A fitted model's guesses for real and hypothetical materials (not calculations)

Q: What does ML-r2SCAN give for TiAs2 (space group Pnnm)?
A: The width of hyperbolic range is 0.000 eV.

Q: What does ML-r2SCAN give for Be2RhNiO6 (beryllium rhodium nickel oxide) (space group No. 25)?
A: The log moment slope with log volume is 1.25.

Q: What does ML-r2SCAN give for La5Rh19P12 (lanthanum rhodium phosphide) (space group No. 189)?
A: The universal anisotropy index is 0.113.

Task: estimate the ML-r2SCAN result for HfTiTePd (space group P4mm).
Answer: permittivity at 633 nm (ε1) 2.0

Q: What does ML-r2SCAN give for VO(PO4) (oxovanadium(V) phosphate) (space group No. 62)?
A: The estimated gap slope with log volume is -0.46 eV.

Task: estimate the ML-r2SCAN result for the Ti-Nb-Tc-Mo compound Ti3Nb9Tc12Mo8 (space group No. 12).
Answer: interband ε2 (1.25 eV) 41.8

Task: estimate the ML-r2SCAN result for Zr6NiPt2 (space group P-62m).
Answer: estimated band gap with spin-orbit coupling 0.00 eV

Q: What does ML-r2SCAN give for B3Cu4Si2 (space group No. 12)?
A: The elastic constant (C12) is 110 GPa.